Approximate values from a learned model for possibly hypothetical materials (not first-principles results)

With ML-DFT (r2SCAN), we obtain for Ba$_{3}$Ni$_{7}$Sn$_{13}$As (P31m) an imaginary part of the interband dielectric function at 0.5 eV of 73. Calculations on Ru$_2$TbP$_2$ (Pnma) with ML-DFT (r2SCAN) yield an imaginary part of the interband dielectric function at 0.5 eV of 31.8. With ML-DFT (r2SCAN), we obtain for Ca$_{3}$Mg$_{2}$Zn$_{2}$GaBi (C2/m) an imaginary part of the interband dielectric function at 0.5 eV of 32.0. With ML-DFT (r2SCAN), we obtain for Ti$_{12}$CoZn$_{3}$ (P4/mmm) an imaginary part of the interband dielectric function at 0.5 eV of 84. With ML-DFT (r2SCAN), we obtain for La$_{3}$IrAl$_{2}$ (I-42d) an imaginary part of the interband dielectric function at 0.5 eV of 73. Calculations on SnAs$_{3}$ (R-3m) with ML-r²SCAN+rVV10 yield an imaginary part of the interband dielectric function at 0.5 eV of 17.8. With ML-DFT (r2SCAN), we obtain for HoUGaSn2Ru3 (P4/nmm) an imaginary part of the interband dielectric function at 0.5 eV of 37.2. With ML-DFT (r2SCAN), we obtain for SrCaAl11Fe4Si3Rh (Pm) an imaginary part of the interband dielectric function at 0.5 eV of 35.8. Calculations on Hf$_{3}$Rh$_{2}$Au$_{2}$ (C2/m) with ML-DFT (r2SCAN) yield an imaginary part of the interband dielectric function at 0.5 eV of 60. With ML-DFT (r2SCAN), we obtain for Ca$_{2}$Al$_{4}$FeSi$_{3}$ (P-4m2) an imaginary part of the interband dielectric function at 0.5 eV of 25.3. With ML-DFT (r2SCAN), we obtain for Ca3Y6As14Pd3Rh11 (P1) an imaginary part of the interband dielectric function at 0.5 eV of 49. With ML-DFT (r2SCAN), we obtain for MnNi$_{2}$RuN (P4/mmm) an imaginary part of the interband dielectric function at 0.5 eV of 65. With ML-DFT (r2SCAN), we obtain for Ba12Cu6Al (Im-3) an imaginary part of the interband dielectric function at 0.5 eV of 58. Calculations on Sr2Mg3GaSn4 (P-4m2) with ML-DFT (r2SCAN) yield an imaginary part of the interband dielectric function at 0.5 eV of 17.0. With ML-DFT (r2SCAN), we obtain for TaNi$_{2}$Co (I-4m2) an imaginary part of the interband dielectric function at 0.5 eV of 38.8. With ML-DFT (r2SCAN), we obtain for ZnPt$_{2}$Ga (P6$_{3}$/mmc) an imaginary part of the interband dielectric function at 0.5 eV of 37.8. Calculations on SnAgGa (P-62m) with ML-DFT (r2SCAN) yield an imaginary part of the interband dielectric function at 0.5 eV of 154. With ML-DFT (r2SCAN), we obtain for Ba2Pd3AgGe4 (P-4m2) an imaginary part of the interband dielectric function at 0.5 eV of 64. With ML-DFT (r2SCAN), we obtain for Sc$_{6}$Mn$_{6}$Al$_{3}$Pd$_{2}$Rh (P6$_{3}$/mmc) an imaginary part of the interband dielectric function at 0.5 eV of 76. Calculations on Ca$_{2}$Ir$_{4}$ZnGe$_{3}$ (P-4m2) with ML-DFT (r2SCAN) yield an imaginary part of the interband dielectric function at 0.5 eV of 45.4. Calculations on Au$_{4}$Sn$_{2}$InAl (I4/mmm) with ML-DFT (r2SCAN) yield an imaginary part of the interband dielectric function at 0.5 eV of 87. Calculations on Mg$_{12}$Ni$_{2}$Pd$_{6}$Rh (I4/mmm) with ML-DFT (r2SCAN) yield an imaginary part of the interband dielectric function at 0.5 eV of 85. Calculations on YNiAuSi$_{2}$ (I-4m2) with ML-DFT (r2SCAN) yield an imaginary part of the interband dielectric function at 0.5 eV of 28.9. Calculations on Sr$_{6}$BiO$_{8}$ (Fm-3m) with ML-DFT (r2SCAN) yield an imaginary part of the interband dielectric function at 0.5 eV of 0.298. With ML-DFT (r2SCAN), we obtain for Ag2Rh3 (I4/mmm) an imaginary part of the interband dielectric function at 0.5 eV of 135. Calculations on Sr4BeZnSi2Ni5 (Pnnm) with ML-DFT (r2SCAN) yield an imaginary part of the interband dielectric function at 0.5 eV of 47. With ML-DFT (r2SCAN), we obtain for MnRhTiTe4 (Imm2) an imaginary part of the interband dielectric function at 0.5 eV of 24.4. Calculations on Ba$_{2}$ZnSn (P4/mmm) with ML-DFT (r2SCAN) yield an imaginary part of the interband dielectric function at 0.5 eV of 39.4. With ML-DFT (r2SCAN), we obtain for LaNi$_{2}$Ga$_{3}$ (Cmcm) an imaginary part of the interband dielectric function at 0.5 eV of 60. With ML-DFT (r2SCAN), we obtain for NbFe$_{7}$Si$_{6}$Ge (P6/mmm) an imaginary part of the interband dielectric function at 0.5 eV of 50. With ML-DFT (r2SCAN), we obtain for ordered Ta$_{0.5}$Nb$_{2.5}$Pt (I4/mmm) an imaginary part of the interband dielectric function at 0.5 eV of 120. With ML-DFT (r2SCAN), we obtain for Cu$_{3}$Te$_{9}$C$_{2}$P (P3) an imaginary part of the interband dielectric function at 0.5 eV of 21.0.